Crystal & Space group & Method & Static εr \\
\hline
LaBrO2 & P3121, No. 152 & ML-DFT (r2SCAN) & 16.2 \\
NbBe2BO6 & Pnma, No. 62 & ML-r2SCAN+U and HSE06 & 12.7 \\
ScZnAgF6 & P-31c, No. 163 & ML-r2SCAN+U and HSE06 & 7.1 \\
BaCuSb2O7 & P21/c & ML-r2SCAN and HSE06 & 10.8 \\
MoLi2O4 & C2/m, No. 12 & ML-DFT (r2SCAN) & 7.8 \\
K4LiPu3O12 & Im-3m & ML-DFT (r2SCAN) & 17.1 \\
RaKBP2O8 & Cc, No. 9 & ML-PBEsol+U & 7.8 \\
ZrY2CaO6 & R3, No. 146 & ML-DFT (r2SCAN) & 15.0 \\
CaBiO2Cl & P21/m & ML-r2SCANh & 12.0 \\
Li2ZnSiTeO6 & C2/m & ML-r2SCAN+rVV10 & 12.1 \\
MnO2F6 & P-1, No. 2 & ML-r2SCAN and r2SCAN+rVV10 & 5.07 \\
ordered Ba0.5Sr1.5GaNbO6 & P3m1, No. 156 & ML-r2SCAN and HSE06 & 38.4 \\
Nd4CuAl3O12 & P-1 & ML-DFT (r2SCAN) & 22.4 \\
Ga3PSe3 & C2221, No. 20 & ML-r2SCAN and r2SCAN+rVV10 & 11.0 \\
GaGeV2O6 & P1, No. 1 & ML-r2SCAN+U and HSE06 & 16.1 \\
LuSbO4 & C2/c, No. 15 & ML-DFT (r2SCAN) & 14.9 \\
Rb2HPO3 & Pnma, No. 62 & ML-DFT (r2SCAN) & 6.43 \\
CaSO3 & P21/c, No. 14 & ML-PBEsol+U & 8.2 \\
NbTaSnO6 & P-3, No. 147 & ML-r2SCANh & 52.4 \\
Mg3Li4O5 & R-3m, No. 166 & ML-DFT (r2SCAN) & 10.0 \\
PdScCsO3 & C2/m, No. 12 & ML-r2SCAN and HSE06 & 11.3 \\
Y2Ge2O7 & P21/c, No. 14 & ML-DFT (r2SCAN) & 10.1 \\
RbHCu4O4Cl2 & P1, No. 1 & ML-DFT (r2SCAN) & 8.0 \\
AgAl2PSe2 & Cmme & ML-r2SCAN and r2SCAN+rVV10 & 8.8 \\